Machine-learning estimates for materials that may not exist (not calculations)

crystal	space group	functional	predicted absorption edge offset above E_g [eV]
MnCl2·H2O	Pnma	ML-r2SCAN+U shifted to the HSE06 gap	0.385
Zn3Cu9Se2S4O6	No. 2	ML-r2SCAN+rVV10 shifted to the HSE06 gap	0.124
Bi6RaO7(PO4)2	C2	ML-r2SCAN shifted to the HSE06 gap	0.240
PtMo7Se16	P1	ML-r2SCAN+rVV10 shifted to the HSE06 gap	0.216